Machine-learning estimates, not calculations

crystal; functional; remark; work of separation [J/m2]
I4/mmm ZrAl3(001) on Pm-3n V3Si(100); surrogate r2SCAN+rVV10; -; 3.5
F-43m SiGe(110) on P212121 Ag2SiO3(001); surrogate r2SCAN+rVV10; -; 2.23
L12 VRh3(110) on a monoclinic ScTaO4(110) substrate; surrogate r2SCAN+rVV10; this method failed a lab check: work of separation; 1.92
tetragonal Ta2B(101) on a cubic ZrO2(111) substrate; surrogate r2SCAN+rVV10; this method failed a lab check: work of separation; 2.18
cubic Ge(110) on a rhombohedral SmSI(0001) substrate; surrogate r2SCAN+rVV10; -; 0.22
Ru(0001)/LaGaO3(100) interface; surrogate r2SCAN+rVV10; this method failed a lab check: a work of adhesion's change between two substrates; 1.7
I4/m Ti4O5(001) on Fm-3m NaF(100); surrogate r2SCAN+rVV10; this method failed a lab check: work of separation; 0.88
Ce(001)/CoSi(001) interface; surrogate r2SCAN+rVV10; this method has passed no lab check, and failed one on pairs that react; 3.48
Ni(001)/TiC(110) interface; surrogate r2SCAN+rVV10; this method has passed no lab check, and failed one on pairs that react; 4.98
cubic ZnFe2O4(110) on a monoclinic BaBiO3(10-1) substrate; surrogate r2SCAN+rVV10; -; 1.65
hexagonal Ru(10-11) on a trigonal BaMg2Bi2(0001) substrate; surrogate r2SCAN+rVV10; this method failed a lab check: work of separation; 2.31
trigonal BaMg2Sb2(0001) on an orthorhombic RuGa2(001) substrate; surrogate r2SCAN+rVV10; -; 1.64
P4/mmm FePt(101) on Pnma GeSe(100); surrogate r2SCAN+rVV10; this method failed a lab check: work of separation; 1.39
tetragonal Zr3Si(110) on an α-Ti3AlC2(0001) substrate; surrogate r2SCAN+rVV10; -; 3.68
CsCl-type PrCd(111) on a tetragonal ZrH2(101) substrate; surrogate r2SCAN+rVV10; -; 1.49
rhombohedral Ni3C(01-12) on a cubic CaO(100) substrate; surrogate r2SCAN+rVV10; this method failed a lab check: work of separation; 1.47